Rough figures, taken from calculations and perturbed at random

approximate HSE06 hybrid DFT predicts that silicon incorporated on the gallium sublattice next to an interstitial hydrogen atom in β-gallium oxide (#12) has an Eb for Fermi level at the host's own trapped hole's level (positive means attraction) of -0.47 eV.
approximate HSE06 hybrid DFT predicts that carbon incorporated on the boron sublattice next to silicon incorporated on the boron sublattice in boron nitride (BN) (#216) has an Eb for neutral pair from neutral constituents (positive means attraction) of 2.68 eV.
approximate HSE06 hybrid DFT gives a vacancy of Zn next to a vacancy of Zn in InGaZnO4 (P2/m) (an ordered alloy) (remark: v_Zn–v_Zn can rearrange into a lower defect) an Eb for V_Zn′′ + V_Zn′ → (V_Zn-V_Zn)′′′ (positive means attraction) of -0.02 eV.
approximate HSE06 hybrid DFT predicts that beryllium incorporated on the gallium sublattice next to tellurium incorporated on the arsenic sublattice in gallium arsenide (GaAs) has an Eb for neutral pair from neutral constituents (positive means attraction) of 2.01 eV.
approximate HSE06 hybrid DFT predicts that Al on In's site next to Si on In's site in bixbyite In2O3 (Ia-3) (remark: the host may rearrange around Al_In–Si_In(+3)) has an Eb for Al_In^• + Si_In^• + h⁺ → (Al_In-Si_In)^••• (positive means attraction) of 0.24 eV.
approximate HSE06 hybrid DFT gives hafnium incorporated on the germanium sublattice next to yttrium incorporated on the germanium sublattice in α-quartz germanium dioxide (#152) (remark: Hf_Ge–Y_Ge(0) is lower with its parts further apart; Y_Ge can rearrange into a lower defect) an Eb for Hf_Ge^× + Y_Ge^× → (Hf_Ge-Y_Ge)^× (positive means attraction) of 0.04 eV.
approximate HSE06 hybrid DFT predicts that the calcium vacancy next to the calcium vacancy in calcium fluoride (CaF2) (#225) (remark: the host may rearrange around v_Ca–v_Ca(0); the host may rearrange around v_Ca(0)) has an Eb for neutral pair from neutral constituents (positive means attraction) of 1.03 eV.
approximate HSE06 hybrid DFT gives Si on Hf's site next to a vacancy of O in HfSiO4 (I41/amd) an Eb for Si_Hf^× + V_O^•• → (Si_Hf-V_O)^•• (positive means attraction) of 1.32 eV.
approximate HSE06 hybrid DFT predicts that boron incorporated on the silicon sublattice next to phosphorus incorporated on the carbon sublattice in 4H-silicon carbide (remark: B_Si–P_C(0) can rearrange into a lower defect) has an Eb for EF at the VBM (positive means attraction) of 1.08 eV.
approximate HSE06 hybrid DFT predicts that yttrium incorporated on the aluminum sublattice next to zinc incorporated on the aluminum sublattice in alpha-alumina (#167) has an Eb for neutral pair from neutral constituents (positive means attraction) of -0.33 eV.
approximate HSE06 hybrid DFT predicts that scandium incorporated on the gallium sublattice next to an interstitial hydrogen atom in gallium nitride (GaN) has an Eb for Sc_Ga^× + H_i^• → (Sc_Ga-H_i)^• (positive means attraction) of -0.14 eV.
approximate HSE06 hybrid DFT predicts that nitrogen incorporated on the phosphorus sublattice next to nitrogen incorporated on the phosphorus sublattice in indium phosphide (InP) has an Eb for EF at midgap (positive means attraction) of -0.46 eV.